Co3FeSe4 (space group No. 9), selenium vacancy diffusion, ion charge: -2, path: the easiest; ML-HSE06 on a learned potential's paths; migration energy: 1.4 eV
Nb2Ge3 (space group No. 63), germanium vacancy diffusion, path: the easiest; ML-r2SCAN on a learned potential's paths; migration energy: 0.4 eV
CaHfO3 (space group Pnma), O migration by the vacancy mechanism, charge: -2, path: the easiest; ML-HSE06 on a learned potential's paths; migration energy: 0.6 eV
ScTaO4 (space group No. 88), scandium vacancy diffusion, ion charge: 3, path: the easiest; ML-r2SCAN on a learned potential's paths; migration energy: 2.7 eV
Ag2CdSiS4 (space group Pmn21), Ag migration by the interstitial mechanism, charge: 1, path: the easiest; ML-r2SCAN on a learned potential's paths; migration energy: 0.2 eV
HfCoP (space group No. 62), cobalt vacancy diffusion, path: the easiest; ML-r2SCAN on a learned potential's paths; migration energy: 2.6 eV
AgBa2AlS4 (space group I-42m), Ag migration by the interstitial mechanism, charge: 1, path: the easiest; ML-HSE06 on a learned potential's paths; migration energy: 0.1 eV
Nb2Ir5RhSi2 (space group No. 127), Ir_i migration, path: the easiest; ML-r2SCAN on a learned potential's paths; migration energy: 0.8 eV
K2RuONCl5 (space group No. 62), potassium vacancy diffusion, ion charge: 1, path: the easiest; ML-r2SCAN+rVV10 on a learned potential's paths; migration energy: 0.6 eV
Mo3Al (space group No. 223), Mo_i migration, path: the easiest; ML-r2SCAN on a learned potential's paths; migration energy: 0.4 eV
KSbS3 (space group Pnma), K migration by the interstitial mechanism, charge: 3, path: the easiest; ML-r2SCAN+rVV10 on a learned potential's paths; migration energy: 0.2 eV
BP (space group No. 216), B_i migration, ion charge: 3, path: the easiest; ML-r2SCAN on a learned potential's paths; migration energy: 0.9 eV
Cd2OTe (space group No. 122), oxygen vacancy diffusion, ion charge: -2, path: the easiest; ML-HSE06 on a learned potential's paths; migration energy: 1.3 eV
NiBr2 (space group No. 166), bromine vacancy diffusion, ion charge: -1, path: the easiest; ML-r2SCAN+U+rVV10 on a learned potential's paths; migration energy: 1.1 eV
Na2Ho2B2TeSe10 (space group No. 14), Na_i migration, ion charge: 1, path: the easiest; ML-r2SCAN on a learned potential's paths; migration energy: 0.2 eV
TiMnSiMo4O16 (space group No. 2), O_i migration, ion charge: -2, path: the easiest; ML-HSE06 on a learned potential's paths; migration energy: 1.0 eV